Estimates for ideal, clean interfaces

We ran estimated r²SCAN+rVV10 on R-3m TlErS2(0001) on P42/mnm ZnF2(110) and found that its work of separation per unit area is 0.25 J/m2.
When an Al2Ge2O7(110)/CuGaS2(103) junction is calculated with estimated r²SCAN+rVV10, the work of separation per unit area is 1 J/m2.
We ran estimated r²SCAN+rVV10 on the Ca(111)/RhSi(110) interface (remark: this method has passed no lab check, and failed one on pairs that react) and found that its interface separation energy is 2.56 J/m2.
We ran estimated r²SCAN+rVV10 on a Ti3SiC2(10-12)/Rh(100) junction and found that its work of separation per unit area is 4.33 J/m2.
We ran estimated r²SCAN+rVV10 on the Rh(001)/Ta-terminated tungsten carbide-structured TaN(10−12) interface (remark: this method has passed no lab check, and failed one on pairs that react) and found that its interface separation energy is 5.67 J/m2.
When a HfN(100)/MgSe2(110) junction is calculated with estimated r²SCAN+rVV10 (remark: this method failed a lab check: work of separation), the work of separation per unit area is 2.11 J/m2.
We ran estimated r²SCAN+rVV10 on Re(0001) on OsO2(101) (rutile structure) (remark: this method has passed no lab check, and failed one on pairs that react) and found that its interface separation energy is 3.64 J/m2.
We ran estimated r²SCAN+rVV10 on a NbAu2(10-10)/Ta2C(0001) junction and found that its work of separation per unit area is 5.18 J/m2.